| formula | functional | remark | unrelaxed interfacial separation energy per unit area [J m-2] |
|---|---|---|---|
| crystalline PtRu on top of a-HfO$_2$, with 2 O/nm² at the interface | ML-r²SCAN | a learned potential made the glass | 1.81 |
| HfRe on top of a-Al$_2$O$_3$ | ML-r²SCAN | a learned potential made the glass | 3.55 |
| Ni$_3$Si on top of a-Al$_2$O$_3$ | ML-r²SCAN | a learned potential made the glass | 1.30 |
| largely disordered W$_3$Ba on top of a-HfO$_2$, with 4.5 O/nm² at the interface | ML-r²SCAN | a learned potential made the glass | 2.60 |
| IrCd on top of a-ZrO$_2$ | ML-r²SCAN | a learned potential made the glass | 0.81 |
| crystalline Ta3TcN4 on amorphous Al2O3 with 2 O/nm² between them | ML-r²SCAN | a learned potential made the glass | 1.94 |
| crystalline W$_3$ZrN$_4$ on top of a-ZrO$_2$ | ML-r²SCAN | a learned potential made the glass | 1.60 |
| crystalline CdZr on top of a-HfSiO$_4$, with 2 O/nm² at the interface | ML-r²SCAN | a learned potential made the glass | 2.18 |